Estimates for ideal, clean interfaces

* cubic MgPd(111) grown on cubic ThN(111): ML-r2SCAN+rVV10 W$_{sep}$ 3.13 J/m2
* Zn(0001) on an Y$_{2}$Si$_{2}$O$_{7}$(110) substrate: ML-r2SCAN+rVV10 (remark: this method failed a lab check: a work of adhesion's change between two substrates) W$_{sep}$ 0.67 J/m2
* orthorhombic NiSi(001) grown on rhombohedral RbSmO$_{2}$(10$\bar{1}$4): ML-r2SCAN+rVV10 (remark: this method failed a lab check: work of separation) W$_{sep}$ 1.21 J/m2
* Pm-3m Mg3NF3(100) on Pnma BaH2(001): ML-r2SCAN+rVV10 W$_{sep}$ 0.79 J/m2
* cubic CuBr(100) grown on kesterite-type Cu$_{2}$ZnSnS$_{4}$(100): ML-r2SCAN+rVV10 W$_{sep}$ 1.36 J/m2
* tetragonal NbAs(001) grown on WC-type ZrTe(10$\bar{1}$0): ML-r2SCAN+rVV10 W$_{sep}$ 2.27 J/m2
* P3121 IrGe4(0001) on Fm-3m K2SiF6(111): ML-r2SCAN+rVV10 (remark: this method failed a lab check: work of separation) W$_{sep}$ 0.2 J/m2
* monoclinic YNbO$_{4}$(22$\bar{1}$) grown on rhombohedral GeSb$_{2}$Te$_{4}$(0001): ML-r2SCAN+rVV10 W$_{sep}$ 0.34 J/m2
* tetragonal BaAu$_{2}$O$_{4}$(100) grown on orthorhombic BaCO$_{3}$(001): ML-r2SCAN+rVV10 W$_{sep}$ 0.73 J/m2
* Ce(001) on a W$_{2}$B(101) substrate: ML-r2SCAN+rVV10 (remark: this method has passed no lab check, and failed one on pairs that react) W$_{sep}$ 3.88 J/m2
* cubic TiN(100) grown on rhombohedral SrCN$_{2}$(01$\bar{1}$2): ML-r2SCAN+rVV10 (remark: this method failed a lab check: work of separation) W$_{sep}$ 0.73 J/m2
* P-6m2 WN(10-10) on Cmcm TiSi2(021): ML-r2SCAN+rVV10 W$_{sep}$ 1.36 J/m2
* cubic LaPt$_{2}$(111) grown on cubic ScPt(111): ML-r2SCAN+rVV10 W$_{sep}$ 2.63 J/m2
* hexagonal Nb$_{2}$GaC(0001) grown on cubic LaRh$_{2}$(111): ML-r2SCAN+rVV10 W$_{sep}$ 3.38 J/m2
* cubic SrS(100) grown on orthorhombic Rh$_{2}$S$_{3}$(100): ML-r2SCAN+rVV10 W$_{sep}$ 1.14 J/m2
* Cu(001) on a W$_{2}$B(101) substrate: ML-r2SCAN+rVV10 (remark: this method has passed no lab check, and failed one on pairs that react) W$_{sep}$ 4.01 J/m2
* cubic Co$_{2}$MnSi(110) grown on orthorhombic InS(101): ML-r2SCAN+rVV10 (remark: this method failed a lab check: work of separation) W$_{sep}$ 1.56 J/m2
* tetragonal Ga$_{2}$AsP(100) [zincblende (110)] grown on orthorhombic Sr$_{2}$Ta$_{2}$O$_{7}$(010): ML-r2SCAN+rVV10 W$_{sep}$ 0.94 J/m2
* Fm-3m Co(100) on I41/amd Zr9S2(001): ML-r2SCAN+rVV10 W$_{sep}$ 3.96 J/m2
* tetragonal Mo$_{5}$Ge$_{3}$(110) grown on face-centered cubic Pd(111): ML-r2SCAN+rVV10 W$_{sep}$ 4.39 J/m2
* I41md TaAs(103) on Fmmm Rb2P3(111): ML-r2SCAN+rVV10 (remark: this method failed a lab check: work of separation) W$_{sep}$ 0.77 J/m2
* cubic MgPd(110) grown on cubic SrTiO$_{3}$(110): ML-r2SCAN+rVV10 (remark: this method failed a lab check: work of separation) W$_{sep}$ 1.34 J/m2
* orthorhombic PtSi(011) grown on cubic YB$_{6}$(110): ML-r2SCAN+rVV10 W$_{sep}$ 2.39 J/m2
* ζ-Fe2N-type W$_{2}$C(010) grown on face-centered cubic Pd(110): ML-r2SCAN+rVV10 W$_{sep}$ 4.57 J/m2
* tetragonal MoSi$_{2}$(001) grown on hexagonal NbSi$_{2}$(10$\bar{1}$0): ML-r2SCAN+rVV10 W$_{sep}$ 3.17 J/m2
* AlB2-type ThNi$_{2}$(0001) grown on Cu3Au-type VIr$_{3}$(111): ML-r2SCAN+rVV10 W$_{sep}$ 4.59 J/m2
* α-Ta(111) grown on cubic KZnF$_{3}$(100): ML-r2SCAN+rVV10 (remark: this method failed a lab check: work of separation) W$_{sep}$ 2.48 J/m2
* cubic HfRu(110) grown on cubic PbTiO$_{3}$(110): ML-r2SCAN+rVV10 (remark: this method failed a lab check: work of separation) W$_{sep}$ 3.21 J/m2
* tetragonal V$_{8}$N(110) grown on cubic KZnF$_{3}$(110): ML-r2SCAN+rVV10 (remark: this method failed a lab check: work of separation) W$_{sep}$ 1.84 J/m2
* Sr(001) on LiTaO3(11−20) (lithium niobate structure): ML-r2SCAN+rVV10 (remark: this method failed a lab check: a work of adhesion's change between two substrates) W$_{sep}$ 1.31 J/m2
* cubic PbS(110) grown on tetragonal CdSnP$_{2}$(110): ML-r2SCAN+rVV10 W$_{sep}$ 0.98 J/m2
* Pnma TiB(210) on Fm-3m Na2Te(111): ML-r2SCAN+rVV10 (remark: this method failed a lab check: work of separation) W$_{sep}$ 0.65 J/m2